# Estimates from a network trained on simulations for known or invented materials (not simulated directly)

Crystal; Theory; Remark; Electron barrier from the first layer into the second [eV]
LaAl₀.₂₅Sc₀.₇₅O₃–BaTiO₃ heterointerface on a (001) Ba₀.₅Sr₀.₅TiO₃ substrate; an ML model of a dielectric-dependent hybrid with spin–orbit coupling; this method failed a lab check; -2.90
LaAl₀.₇₅Sc₀.₂₅O₃–PbTiO₃ heterointerface on a (001) PbHfO₃ substrate; an ML model of a dielectric-dependent hybrid with spin–orbit coupling; this method failed a lab check; -2.42
β-Al₁.₂₅In₀.₂₅Ga₀.₅O₃–β-Al₀.₂₅Ga₁.₇₅O₃ heterointerface on a (001) β-Al₀.₅Ga₁.₅O₃ substrate; an ML model of a dielectric-dependent hybrid with spin–orbit coupling; this method failed a lab check; -0.45
La₀.₅Y₀.₅Al₀.₅In₀.₅O₃–PbTi₀.₇₅Ge₀.₂₅O₃ heterointerface on a (001) LaGaO₃ substrate; an ML model of a dielectric-dependent hybrid with spin–orbit coupling; this method failed a lab check; -2.65